Machine-learning estimates, not calculations

1. AlAs(110) on a CaZrO₃(100) substrate: ML-estimated r2SCAN+rVV10 work of separation 1.95 J/m²
2. YPt₂(100) on an YbHg(110) substrate: ML-estimated r2SCAN+rVV10 work of separation 2.69 J/m²
3. P-31c Ti3O(0001) on Ccce AuSn4(001): ML-estimated r2SCAN+rVV10 work of separation 2.81 J/m²
4. TaN(112̄0) [P6̄m2] on a Bi₂Te₃(0001) substrate: ML-estimated r2SCAN+rVV10 (remark: this method failed a lab check: work of separation) work of separation 1.53 J/m²
5. Cr(110)/ZnF₂(110) (rutile structure): ML-estimated r2SCAN+rVV10 (remark: this method failed a lab check: a work of adhesion's change between two substrates) work of separation 1.17 J/m²
6. tetragonal YSi₂(001) on a CaMg₂Bi₂(0001) substrate: ML-estimated r2SCAN+rVV10 (remark: this method failed a lab check: work of separation) work of separation 0.95 J/m²
7. R-3m Bi4Se3(0001) on Fm-3m Al(100): ML-estimated r2SCAN+rVV10 work of separation 0.64 J/m²
8. Pd(111) on a TaO₂(101) substrate: ML-estimated r2SCAN+rVV10 work of separation 3.24 J/m²
9. Fd-3m ZrW2(100) on C2/c BiVO4(010): ML-estimated r2SCAN+rVV10 (remark: this method failed a lab check: work of separation) work of separation 2.57 J/m²
10. LaTe(100) on a FeNi(100) substrate: ML-estimated r2SCAN+rVV10 work of separation 2.01 J/m²
11. Fe(110)/WC-terminated W₂C(110) (ζ-Fe2N structure): ML-estimated r2SCAN+rVV10 (remark: this method has passed no lab check, and failed one on pairs that react) work of separation 4.43 J/m²
12. Ti₅Si₄(100) on a Sn(100) substrate: ML-estimated r2SCAN+rVV10 work of separation 2.26 J/m²
13. Na₂PtO₂(001) on a RuSi(100) substrate: ML-estimated r2SCAN+rVV10 work of separation 1.1 J/m²
14. ScBO₃(101̄4) on a MgWO₄(010) substrate: ML-estimated r2SCAN+rVV10 work of separation 0.79 J/m²
15. BeF₂(101̄0) on a hexagonal GaN(101̄0) substrate: ML-estimated r2SCAN+rVV10 work of separation 1.58 J/m²
16. CoSi(110) on a Ni₃Se₂(011̄2) substrate: ML-estimated r2SCAN+rVV10 work of separation 2.44 J/m²
17. ZrRh₃(100) on a ZrMo₂(111) substrate: ML-estimated r2SCAN+rVV10 work of separation 5.53 J/m²
18. β-Co(100) on a TeO₃(112̄0) substrate: ML-estimated r2SCAN+rVV10 (remark: this method failed a lab check: work of separation) work of separation 3.52 J/m²
19. Nb₆C₅(111̄) on a MgB₂(0001) substrate: ML-estimated r2SCAN+rVV10 work of separation 4.35 J/m²
20. ScSb(100) on a NiSi₂(110) substrate: ML-estimated r2SCAN+rVV10 work of separation 1.17 J/m²
21. TaB₂(0001) on a Rb₂PtC₂(101̄0) substrate: ML-estimated r2SCAN+rVV10 (remark: this method failed a lab check: work of separation) work of separation 0.83 J/m²
22. I4/m Hf5Te4(110) on Pm-3m TaIr3(100): ML-estimated r2SCAN+rVV10 work of separation 2.78 J/m²
23. ZnO(0001)A on a SrZn₂As₂(0001) substrate: ML-estimated r2SCAN+rVV10 work of separation 1.57 J/m²
24. MoSi₂(001) on an Os(101̄0) substrate: ML-estimated r2SCAN+rVV10 work of separation 4.97 J/m²
25. LaCu₂(0001) on an YSi(010) substrate: ML-estimated r2SCAN+rVV10 work of separation 2.53 J/m²
26. ZrTe₂(0001) on a SrMg₂As₂(0001) substrate: ML-estimated r2SCAN+rVV10 (remark: this method failed a lab check: work of separation) work of separation 0.46 J/m²
27. PdTe₂(0001) on a Pd(111) substrate: ML-estimated r2SCAN+rVV10 work of separation 2.39 J/m²
28. P4/mmm CoPt(001) on Fm-3m Rh2P(111): ML-estimated r2SCAN+rVV10 work of separation 3.01 J/m²
29. CuAl(112̄) on a LaPb₃(110) substrate: ML-estimated r2SCAN+rVV10 work of separation 1.77 J/m²
30. NdTe(100) on a FeNi₃(100) substrate: ML-estimated r2SCAN+rVV10 work of separation 2.41 J/m²
31. I41/amd HfSiO4(110) on Fm-3m TmN(100): ML-estimated r2SCAN+rVV10 work of separation 0.76 J/m²
32. TaMoN(001) on a Cu₃Sn(001) substrate: ML-estimated r2SCAN+rVV10 work of separation 1.28 J/m²